Estimated by a model fitted to DFT

Q: What does estimated r²SCAN+rVV10 give for Pm-3m ScAl3(110) on Pnma CaZrO3(001) (remark: this method failed a lab check: work of separation)?
A: The work of separation is 1.89 J/m².

Task: estimate the estimated r²SCAN+rVV10 result for a calcium stannate (001) (Pnma)/strontium stannate (001) (Pnma) junction.
Answer: work of separation 3.25 J/m²

Task: estimate the estimated r²SCAN+rVV10 result for P6/mmm YGa2(0001) on P213 CoSi(111).
Answer: work of separation 3.27 J/m²

Q: What does estimated r²SCAN+rVV10 give for a bismuth tantalate (010) (Pnna)/magnesium aluminate (111) (Fd-3m) junction?
A: The work of separation is 2.41 J/m².